Machine-learning estimates, not calculations

Crystal  Space group  System  Theory  Remark  Result
BN  F-43m  nearest-neighbor pair of Zr on the B site and O at a N site  ML-predicted HSE06  -  energy gain upon O_N(-1) + Zr_B(-1) → O_N–Zr_B(-2) 3.22 eV
rutile SnO2  P42/mnm  vacant Sn site next to a Cl_i interstitial  estimated HSE06  -  binding energy of the pair in charge state -2 3.64 eV
wurtzite AlN  P63mc  complex of Mg substituting for Al and a Na atom occupying an Al site  estimated HSE06  -  fixed-charge binding energy for Mg_Al(-1) + Na_Al(0) → Mg_Al–Na_Al(-1) 0.3 eV
zinc-blende GaAs  F-43m  Cu_Ga-Lu_Ga pair  ML-estimated HSE06  -  Fermi-level-dependent binding energy at the conduction band's bottom 0.06 eV
zinc-blende BAs  -  Ca_B-Ni_B complex  ML-estimated HSE06  shallow levels aren't counted  ε(-1/-2) referenced to the valence band edge 1.23 eV
monoclinic HfO2  P21/c  Hf at an interstitial site paired with one Na atom in an interstitial position at nearest-neighbour distance  estimated HSE06  shallow levels aren't counted  transition level above valence band (0/-1) 5.27 eV
monoclinic ZrO2  -  C on Zr's site next to Mg on Zr's site  surrogate HSE06  shallow levels aren't counted  ε(+1/0) referenced to the valence band edge 0.8 eV
InGaZnO4  P2/m  As on O's site next to a vacancy of Ga, an ordered alloy  ML-predicted HSE06  -  association energy for As_O(+2) + v_Ga(0) → As_O–v_Ga(+2) 6.44 eV
zinc-blende CdTe  -  La_Cd–V_Cd pair [-1]  ML-r2SCAN  -  hopping barrier for long-range diffusion 1.43 eV
rock-salt MgO  -  Ag occupying one Mg site next to a single Ti atom replacing Mg  surrogate HSE06  shallow levels aren't counted  E(+2/+1) − E_VBM 1.43 eV
cubic Y2O3  Ia-3  empty O lattice site paired with the Mn interstitial at nearest-neighbour distance  estimated HSE06  -  complex binding energy for total charge +3 0.03 eV
4H-SiC  -  Mg on the Si sublattice directly beside one F atom in an interstitial position  ML-predicted HSE06  -  stabilization energy of the pair in Mg_Si(0) + F_i(+1) → Mg_Si–F_i(+1) 1.86 eV
bixbyite In2O3  -  Ga replacing an O atom next to a C_i interstitial  ML-estimated HSE06  -  complex binding energy with E_F at the host's own trapped hole's level -4.69 eV
C  Fd-3m  Au migration by the interstitial mechanism, diamond-cubic, charge 0  estimated HSE06  -  activation energy for migration 4.64 eV
HfZrO4  Pc  Sc_Hf substitutional defect and Re occupying one Zr site on neighbouring sites, an ordered alloy  ML-HSE06  shallow levels aren't counted  thermodynamic charge transition level (-1/-2) from the valence band 4.69 eV
diamond cubic Si  Fd-3m  C on Si's site next to interstitial vanadium (V, which isn't a vacancy)  ML-hybrid DFT (HSE06)  shallow levels aren't counted  double donor level (+2/+1) above E_v 0.32 eV